Machine-learning estimates, not calculations

formula  space group  case  functional  remark  result
aluminum nitride (AlN)  -  aluminum-hafnium pair (Al_i–Hf_Al)  estimated hybrid DFT (HSE06)  -  binding energy E_b for neutral pair from neutral constituents (positive if bound) 2.11 eV
Sc2O3  Ia-3  As migration by the interstitial mechanism, bixbyite, charge +1  ML-predicted hybrid DFT (HSE06)  -  migration barrier 1.35 eV
cubic yttria  -  potassium-lithium pair (K_i–Li_Y)  ML-estimated hybrid DFT (HSE06)  -  binding energy E_b for Li_Y (q = +1) + K_i (q = +1) ⇌ (Li_Y–K_i) (q = +2) (positive if bound) 0.64 eV
aluminum arsenide (AlAs)  -  migration of the gallium interstitial, charge state -1  surrogate DFT (r2SCAN)  -  migration barrier 1.14 eV
gallium nitride (GaN)  -  vacancy-molybdenum pair (V_N–Mo_Ga)  ML-hybrid DFT (HSE06)  -  binding energy E_b for E_F at the VBM (positive if bound) -1.99 eV
baddeleyite-type hafnia  -  magnesium-beryllium pair (Mg_Hf–Be_Hf)  surrogate hybrid DFT (HSE06)  -  binding energy E_b for Be_Hf (q = -1) + Mg_Hf (q = 0) ⇌ (Be_Hf–Mg_Hf) (q = -1) (positive if bound) 1.45 eV
β-gallium(III) oxide  C2/m, monoclinic  carbon-tellurium pair (C_i–Te_O)  ML-hybrid DFT (HSE06)  -  binding energy E_b for Te_O (q = +4) + C_i (q = +2) ⇌ (Te_O–C_i) (q = +6) (positive if bound) -1.62 eV
4H-SiC  P63mc  N on Si's site next to interstitial H  surrogate hybrid DFT (HSE06)  -  binding energy E_b for N_Si (q = +1) + H_i (q = +1) ⇌ (N_Si–H_i) (q = +2) (positive if bound) 0.91 eV
diamond-cubic Ge  Fd-3m  Si on Ge's site next to Zn on Ge's site  ML-hybrid DFT (HSE06)  -  binding energy E_b for neutral pair from neutral constituents (positive if bound) -0.05 eV
gallium antimonide (GaSb)  -  vacancy-boron pair (V_Ga–B_Ga)  ML-predicted hybrid DFT (HSE06)  -  binding energy E_b for neutral pair from neutral constituents (positive if bound) 0.08 eV
BN  F-43m  Fe on B's site next to Re on B's site  ML-estimated hybrid DFT (HSE06)  -  binding energy E_b for Fe_B (q = 0) + Re_B (q = +2) ⇌ (Fe_B–Re_B) (q = +2) (positive if bound) 0.42 eV
molybdenite (molybdenum disulphide)  P63/mmc, hexagonal  vacancy-zirconium pair (V_S–Zr_Mo)  surrogate hybrid DFT (HSE06)  shallow levels aren't counted  trap depth E_c − E_t (0/-1) 1.37 eV
zinc oxide (ZnO)  -  zinc-tantalum pair (Zn_i–Ta_Zn)  estimated hybrid DFT (HSE06)  -  binding energy E_b for Ta_Zn (q = +2) + Zn_i (q = +2) ⇌ (Ta_Zn–Zn_i) (q = +4) (positive if bound) -1.67 eV
magnesium oxide (MgO)  -  scandium-antimony pair (Sc_Mg–Sb_Mg)  ML-hybrid DFT (HSE06)  -  binding energy E_b for Sb_Mg (q = -1) + Sc_Mg (q = +1) ⇌ (Sb_Mg–Sc_Mg) (q = 0) (positive if bound) 0.76 eV
hexagonal lanthana  -  iron-beryllium pair (Fe_i–Be_La)  ML-hybrid DFT (HSE06)  shallow levels aren't counted  trap depth E_c − E_t (+1/0) 2.51 eV
tetragonal STO  -  indium-copper pair (In_Sr–Cu_Ti)  estimated hybrid DFT (HSE06)  -  binding energy E_b for Cu_Ti (q = 0) + In_Sr (q = +1) ⇌ (Cu_Ti–In_Sr) (q = +1) (positive if bound) 0.26 eV
2H-WS2  P63/mmc  Mo on W's site next to Sn on W's site  ML-hybrid DFT (HSE06)  -  binding energy E_b for E_F at the VBM (positive if bound) -0.2 eV
bixbyite indium(III) oxide  Ia-3, cubic  oxygen-chlorine pair (O_i–Cl_i)  ML-estimated hybrid DFT (HSE06)  shallow levels aren't counted  trap level E_t − E_v (+2/+1) 0.56 eV
monoclinic zirconium dioxide  P21/c, monoclinic  lithium-chlorine pair (Li_Zr–Cl_O)  ML-hybrid DFT (HSE06)  -  binding energy E_b for Cl_O (q = +1) + Li_Zr (q = -3) ⇌ (Cl_O–Li_Zr) (q = -2) (positive if bound) 2.11 eV
zircon-type ZrSiO4  -  lithium-nitrogen pair (Li_i–N_O)  ML-hybrid DFT (HSE06)  -  binding energy E_b for N_O (q = +5) + Li_i (q = +1) ⇌ (N_O–Li_i) (q = +6) (positive if bound) -1.27 eV
HZO (HfZrO4)  Pc, monoclinic  titanium-calcium pair (Ti_Hf–Ca_Zr), chemically ordered alloy  surrogate hybrid DFT (HSE06)  -  binding energy E_b for Ca_Zr (q = -2) + Ti_Hf (q = 0) ⇌ (Ca_Zr–Ti_Hf) (q = -2) (positive if bound) 0.24 eV
alpha-quartz silica  -  lithium-potassium pair (Li_i–K_Si)  ML-predicted hybrid DFT (HSE06)  -  binding energy E_b for K_Si (q = 0) + Li_i (q = +1) ⇌ (K_Si–Li_i) (q = +1) (positive if bound) 1.39 eV
β-silicon nitride  P63/m, hexagonal  migration of the aluminum interstitial, charge state -1  ML-hybrid DFT (HSE06)  -  migration barrier 0.57 eV
gallium arsenide (GaAs)  -  manganese-cadmium pair (Mn_i–Cd_Ga)  ML-predicted hybrid DFT (HSE06)  -  binding energy E_b for Cd_Ga (q = -1) + Mn_i (q = +2) ⇌ (Cd_Ga–Mn_i) (q = +1) (positive if bound) 0.83 eV